README: all listed values are machine-learned estimates of what the stated method would give and should not be cited as calculations or measurements. Some random noise has been added.

Question: For CuAu(101) on LiF(001) (rock salt structure) with Mn at an areal density of 12.7 nm^-2 between them (remark: not checked against measurements), what is the work of separation (relaxed separated slabs minus the joined interface, per unit area, with the impurity on its preferred side) in surrogate r²SCAN? Answer: 0.9 J/m2.
The surrogate HSE prediction for the total association energy (energy released when the vacancy and all dopants come together, all species neutral) of a complex of one vacancy and two Al on adjoining lattice sites in diamond-cubic Ge (Fd-3m) is 1.1 eV.
Note that the surrogate HSE E_bind for neutral defects (energy released on pairing) for B on Ge's site next to Hf on Si's site in zinc-blende SiGe (F-43m, an ordered alloy) is about 0.75 eV.
For Co at an interstitial site attached to a vacancy with two As on neighbouring lattice sites in α-germanium, the attachment energy (one extra neutral interstitial joining a neutral cluster, positive if bound) at the surrogate HSE level of theory is 3.46 eV.
The surrogate r²SCAN value of the segregation energy (final minus initial energy as the dopant leaves the semiconductor interior for the best interface site) for Li at an interstitial site at the junction of Hf3Si2 and Si(001) (remark: an idealized interface) is -0.4 eV.
The segregation energy (minimum dopant energy over interface sites minus its energy within the semiconductor) obtained with surrogate r²SCAN for one N atom in an interstitial position at the interface between CaBi2 (relaxed from COD 7226121) and Si(001) (remark: an idealized interface) is -2.0 eV.
In this work, the binding energy of the complex for neutral pair from neutral constituents (positive means attraction) for the Ta_Ge–Br_Ge center in zinc-blende SiGe (an ordered alloy) at the surrogate HSE level is about 1.4 eV.
System: a Bi-on-O substitution adjacent to a C-on-O substitution (Bi(O)–C(O)) in ceria (cerium dioxide); functional: surrogate HSE; binding energy (positive if they attract) (between neutral defects): 1.5 eV.
Question: For interstitial B next to interstitial Sc in diamond cubic Si (Fd-3m), what is the pairing energy for neutral defects (isolated defects minus complex) in surrogate HSE? Answer: 2.13 eV.
Property: vacancy-dopant cluster binding energy (amount by which the neutral cluster lies below all its isolated neutral parts); system: a monovacancy with two Be and two Zn substituted in its first shell in Si-I; surrogate HSE value: 6.26 eV.
With exchange and correlation described by surrogate HSE, the pair binding energy for an added Nb atom on top of the layer in the first coordination shell of one C atom in place of a host S atom in 1L WS2 (remark: all defects neutral) is about 2.7 eV.
Applied to a substitutional Sn atom at the interface between a-Ta0.7Ga0.3O2.2 and Si(001) (remark: an idealized interface; a learned potential made the glass), surrogate r²SCAN gives the segregation energy (energy change on moving the dopant from inside the semiconductor to its most stable interface site) as -0.4 eV.
